A fitted model's guesses for known or invented materials (not simulated directly)

Compound; Symmetry; Case; Method; Surface energy [J/m²]
PdGa2Se4 (palladium gallium selenide); No. 87; (110)-oriented surface; ML-r2SCAN+rVV10; 0.49
Li-Pd-Sn compound LiPdSn2; No. 225; (110)-oriented surface; ML-r2SCAN+rVV10; 0.59
Gd5Ni2Te (gadolinium nickel telluride); No. 140; (001)-oriented surface; ML-r²SCAN; 0.63
Zr-Ni-Ga compound Zr2NiGa3; No. 8; (001)-oriented surface; ML-r²SCAN; 1.67
Ba-Rh-Au compound Ba7RhAu4; No. 8; (10-1)-oriented surface; ML-PBEsol; 0.39
Se2O5 (diselenium pentoxide); No. 4; (100)-oriented surface; ML-r²SCAN; 0.24
Nb3CSe3; P21/m; (11-1) surface; ML-r²SCAN; 0.49
Cr(SO3)F(010) surface; No. 11; -; ML-r²SCAN; 0.66
Pb2CdTeO6(010) surface; No. 15; -; ML-r²SCAN; 0.71
SmAlO3; Pnma; (100) surface; ML-r2SCAN+U; 1.72
LiGa3AlAs3Se2(130) surface; No. 44; -; ML-r2SCAN+rVV10; 0.79
Zr30Fe5Bi18O (zirconium iron bismuth oxide); No. 162; (0001)-oriented surface; ML-r²SCAN; 1.14
CaNi4O8 (calcium nickel oxide); No. 166; (02-21)-oriented surface; ML-r2SCAN+U; 1.05
Sr2Bi3V3O14 (strontium bismuth vanadium oxide); No. 2; (012)-oriented surface; ML-r²SCAN; 0.51
Pt4VSn3S2; P-3m1; (10-14) surface; ML-PBEsol; 0.88
Ta-Nb-Ru compound Ta3Nb2Ru; No. 74; (001)-oriented surface; ML-r²SCAN; 2.59